Surrogate-model predictions

Calculations on N migration by the vacancy mechanism in SiC [P63mc] (4H, on C's site, paired with a vacancy of C, charge 0) with ML-estimated HSE06 yield a kinetic barrier to long-range diffusion of 3.8 eV.
Calculations on vacancy-assisted C on O sites (with V_O), q = +2 in Y3Al5O12 (garnet) with ML-predicted r2SCAN yield a migration barrier of 1.64 eV.
Calculations on Sn_int carrying total charge +2 in In2O3 [Ia-3] (bixbyite) with estimated HSE06 yield a rate-limiting migration barrier of 1.37 eV.
Calculations on mobile interstitial Sb in charge state +3 in ZnS (zinc-blende) with surrogate HSE06 yield a migration energy of 1.34 eV.
Calculations on the interstitial Ti atom in the +1 charge state in orthorhombic Si2N2O with ML-predicted r2SCAN yield a migration barrier of 0.78 eV.
Calculations on vacancy-assisted W on Al sites (with V_Al) in the 0 charge state in AlAs (zinc-blende) with ML-r2SCAN yield a long-range migration barrier of 2.22 eV.
Calculations on the Se_O–V_O complex, q = 0 in MgO [Fm-3m] (rock-salt) with ML-HSE06 yield a hopping barrier for long-range diffusion of 4.98 eV.
With ML-estimated r2SCAN, we obtain for interstitial Zn in the +2 charge state in cuprite Cu2O a kinetic barrier to long-range diffusion of 0.4 eV.
Calculations on Ni migration by the interstitial mechanism in TiO2 [P42/mnm] (rutile, charge +3) with ML-r2SCAN yield an activation energy for migration of 0.79 eV.
With surrogate r2SCAN, we obtain for Si(i) in charge state +2 in SnO2 [P42/mnm] (rutile) a migration enthalpy of 1.15 eV.
Calculations on vacancy-mediated Cd_Zr (V_Zr partner) with charge -6 in ZrO2 (tetragonal) with ML-r2SCAN yield a migration enthalpy of 2.66 eV.
Calculations on Ni_Ga with a neighbouring V_Ga with charge -3 in β-Ga2O3 with estimated r2SCAN yield an energy barrier for diffusion (excluding formation) of 2.05 eV.